compound; symmetry; system; method; remark; ionization potential (IP) [eV]
BiBaO3I; P2_1/c, monoclinic; (100) surface; ML-r²SCAN+D4; -; 6.33
Nd2BaS4; Pnma, orthorhombic; (101) surface; ML-DFT (r2SCAN); 4f levels left out; 5.38
ZnCd2TeSe2; P3m1, trigonal; (10-11) surface; ML-DFT (r2SCAN); -; 5.64
Sc2NaKCl8; P2/m, monoclinic; (100) surface; ML-r²SCAN+rVV10; -; 7.28